Machine-learning estimates, not calculations

Compound, Functional, Remark, Work of separation [J/m^2]
P63/mmc Cr2AlC (0001) on top of P6/mmm NbB2 (0001), estimated r²SCAN+rVV10, -, 5.86
Fm-3m Co2MnGe (100) on top of P-3m1 La2O2S (01-11), estimated r²SCAN+rVV10, this method failed a lab check: work of separation, 1.65
Pmn21 TaIrTe4 (001) on top of I4/mmm In (001), estimated r²SCAN+rVV10, -, 0.44
P6/mmm TaB2 (10-12) on top of P42/mnm GeO2 (100), estimated r²SCAN+rVV10, this method failed a lab check: work of separation, 2.08
P63mc AlN(10-10) on Pmn21 Cu2CdSiS4(010), estimated r²SCAN+rVV10, -, 0.85
Cu(001) on HfC(110) (rock salt structure), estimated r²SCAN+rVV10, "this method has passed no lab check, and failed one on pairs that react", 3.58
Pm-3m YAg(110) on Pnma YScO3(110), estimated r²SCAN+rVV10, this method failed a lab check: work of separation, 1.75
P6/mmm TiB2 (0001) on top of Fd-3m ZrW2 (111), estimated r²SCAN+rVV10, -, 7.64
P63/mmc Ta2GaC (0001) on top of P63mc GaN (11-20), estimated r²SCAN+rVV10, this method failed a lab check: work of separation, 3.25
P4/nmm Bi2OS2 (001) on top of R-3m Sr2NBr (0001), estimated r²SCAN+rVV10, -, 0.22
Pm-3m Ti3InN (111) on top of Pnma Ir2Si (001), estimated r²SCAN+rVV10, -, 4.62
P6/mmm MgB2(10-10) on P6322 Ni3N(0001), estimated r²SCAN+rVV10, -, 4.74
Amm2 KNbO3(010) on Fm-3m HgF2(110), estimated r²SCAN+rVV10, -, 1.62
P63/mmc ScTe (10-13) on top of Im-3m Ta (110), estimated r²SCAN+rVV10, -, 2.48
P4/mmm CoPt(001) on Pm-3m Cu3Au(111), estimated r²SCAN+rVV10, -, 3.4
F-43m VFeSb(100) on Fm-3m HgF2(100), estimated r²SCAN+rVV10, -, 3.44
Fm-3m ZrO2(111) on P213 RuSi(110), estimated r²SCAN+rVV10, -, 1.16
Cmcm ScSi (010) on top of Fm-3m BaO (100), estimated r²SCAN+rVV10, this method failed a lab check: work of separation, 1.18
Fd-3m ZrW2 (100) on top of Pm-3n Nb3Pt (110), estimated r²SCAN+rVV10, -, 4.93
Fm-3m SnF3 (111) on top of Pn-3m Cu2O (111), estimated r²SCAN+rVV10, -, 0.65
N-terminated ε-TaN-structured TaN (11−21) covered by Ti (0001), estimated r²SCAN+rVV10, "this method has passed no lab check, and failed one on pairs that react", 5.03
Im-3m Mo(100) on Fd-3m LaNi2(110), estimated r²SCAN+rVV10, -, 3.67
Cmcm CaAg(001) on R-3m Sb2Te2Se(0001), estimated r²SCAN+rVV10, this method failed a lab check: work of separation, 1.35
α-cristobalite-structured SiO2 (101) covered by Na (110), estimated r²SCAN+rVV10, this method failed a lab check: a work of adhesion's change between two substrates, 0.35